compound	space group	case	theory	remark	result
ML ZrS2 in contact with VN(100)	-	-	ML-r2SCAN+rVV10	-	work per unit area to rigidly separate the interface 0.86 J m⁻²
C2/c Nb2O5(100) on I-42d AgInS2(101)	-	-	ML-r2SCAN+rVV10 with HSE06 band edges	-	valence band offset of Nb2O5 with respect to AgInS2 -2.72 eV
Ga1 Hf3 N3 Y2	No. 12	-	ML-DFT (r2SCAN)	-	bulk modulus B_0 158 GPa
PbFCl-type NdSF	-	-	ML-r2SCAN+D4	-	shear modulus of elasticity 56 GPa
BaSO4(001)/Ir(111) interface	-	-	ML-r2SCAN+rVV10 with HSE06 band edges	-	Schottky barrier height for electrons 4.75 eV
Cu3 Fe1 Te6 Tm2	No. 217	-	ML-DFT (r2SCAN)	-	bulk modulus B_0 49.2 GPa
GaN(10-10) contacted by HfPd3	-	-	ML-r2SCAN with HSE06 band edges	this method failed a lab check	Schottky barrier height for electrons 0.94 eV
cubic ZnSe(110) covered by orthorhombic PbO(100)	-	-	ML-r2SCAN+rVV10 with HSE06 band edges	-	valence band offset of PbO with respect to ZnSe 0.63 eV
(102)-oriented Ag1 Al8 Co2 surface	No. 12	-	ML-DFT (r2SCAN)	-	surface energy σ 1.32 J m⁻²
As1 Rh1 Ta1	No. 65	-	ML-r2SCAN+rVV10	-	shear modulus of elasticity 70 GPa
Sr0.5Pb0.5TiO3–LaGa0.75Sc0.25O3 heterointerface, strained to La0.5Y0.5AlO3 (001)	-	-	an ML model of a dielectric-dependent hybrid + spin-orbit coupling	this method failed a lab check	valence band offset of Sr0.5Pb0.5TiO3 with respect to LaGa0.75Sc0.25O3 1.32 eV
R-3c TeO3(10-11) on P63/mmc BN(0001)	-	-	ML-r2SCAN+rVV10 with HSE06 band edges	-	valence band offset of TeO3 with respect to BN -2.31 eV
Ba2Cu2O3	C2/m	-	ML-r2SCANh	without LO-TO splitting	highest-frequency Γ mode without LO–TO splitting 761 cm^-1
Ba1 Ge1 O7 Ta1 Y1	No. 19	-	ML-DFT (r2SCAN)	-	average linear thermal expansion coefficient at 300 K 7.6 10⁻⁶/K
(110)-oriented Al4 Ta1 Zn1 surface	No. 47	-	ML-DFT (r2SCAN)	-	vacuum work function 4.26 eV
Ca2SiO4 (dicalcium silicate)	No. 139	Si_{i} center, in the growth that favours it most	ML-r2SCAN with HSE06 band edges	further charges may be stable	midgap formation energy 6.53 eV
Ca3 I1 O13 Y7	No. 161	at 300 K	ML-r2SCAN+U	-	isotopically pure κ_ph 2.91 W/mK
RbAlO2 (rubidium aluminate)	No. 61	-	ML-r2SCAN+U	-	formation energy per atom -2.84 eV atom⁻¹
Bi1 Cu2 O4	No. 15	-	ML-hybrid DFT (HSE06)	-	ion-clamped dielectric constant 7.93
melt-quenched amorphous B–Ti–Hf–Ta–O (21.5 at.% B, 9.1 at.% Ti, 3.3 at.% Hf, 2.6 at.% Ta and 63.5 at.% O)	-	-	ML-r2SCAN with HSE06's shift	a learned potential made the glass; this method failed a lab check	predicted Tauc optical gap 4.48 eV
Mg1 Pt1 Sr2	No. 160	-	ML-r2SCAN+rVV10	-	plasma energy 3.50 eV
Li3CuS2	Ibam	-	ML-DFT (r2SCAN)	without LO-TO splitting	highest-frequency Γ mode without LO–TO splitting 435 cm^-1
amorphous Ge21As7Te53Se19	-	-	ML-DFT (r2SCAN)	a learned potential made the glass	static relative permittivity 19.6
Ca2RuF5	C2/c	-	ML-r2SCAN0	without LO-TO splitting	highest-frequency Γ mode without LO–TO splitting 537 cm^-1